These calculated values have been blurred a little, so none is exact

Formula, Symmetry, Case, Functional, Remark, Result
alpha-Al2O3, R-3c, carbon-on-aluminum substitution complexed with a carbon-on-aluminum substitution, approximate HSE, -, E_bind (> 0 is attractive) for (C(Al)–C(Al))^{2+} formed from C(Al)^{+} + C(Al)^{+} 1.28 eV
wurtzite GaN, -, "interstitial germanium diffusion, 2+ charge state", approximate r²SCAN, -, barrier to migration along the (0 0 1) plane 0.64 eV
baddeleyite-type HfO2, -, vacancy on the oxygen sublattice complexed with a vacancy on the oxygen sublattice, approximate HSE, at or just beyond a band edge in HSE06, (3-/4-) defect level above the top of the valence band 6.28 eV
4H-SiC, P63mc, gallium-on-silicon substitution complexed with oxygen at an interstitial site, approximate HSE, -, E_bind (> 0 is attractive) for (Ga(Si)–O(i))^{0} formed from Ga(Si)^{-} + O(i)^{+} 1.19 eV